Estimates, from a fitted model

Columns: ML-estimated total thermal conductivity [W/(m K)]; ML-estimated bulk modulus [GPa]; ML-estimated formation enthalpy [eV/atom]; ML-estimated Debye temperature [kelvins]; ML-estimated melting point [K]
Sr<sub>2</sub>Ca<sub>4</sub>Mg<sub>4</sub>CN<sub>8</sub> 2.4 77 -1.0 440 1433
Be<sub>1.85</sub>Ba<sub>0.15</sub>SiO<sub>4</sub> 9 170 -3.2 810 1904
Ag<sub>2</sub>SnTe<sub>3</sub> 0.57 36.0 -0.15 140 830
CdSnP<sub>0.15</sub>As<sub>1.85</sub> 3.4 59 -0.15 230 930
FeCuSe0.75S0.25O 4.7 72 -0.79 270 1200
Ag<sub>2</sub>MgGeSe<sub>4</sub> 0.51 48.6 -0.54 190 1070
Ti5Al2S10 1.8 89 -1.5 440 1611
Tl2HgGeSe4 0.36 26.6 -0.34 130 844
Hf3Pd3P4 [I-43d] 4.2 164 -1.1 300 1849
LiAgSe [Cmc2<sub>1</sub>] 0.9 47.7 -0.72 220 1147
ZrCoSi 8 167 -0.9 450 2043
Sr<sub>2</sub>As 1.5 39.0 -1.0 230 1629
Co<sub>2</sub>B<sub>3</sub>As<sub>3</sub>H<sub>4</sub>O<sub>16</sub> 2.5 66 -1.7 460 975
LiGa2AgS4 1.9 59 -0.9 300 1219
PrHoSe<sub>3</sub> 1.1 69 -2.1 230 1826
Ca2ZnO3 [Cm] 4.0 110 -2.8 500 1904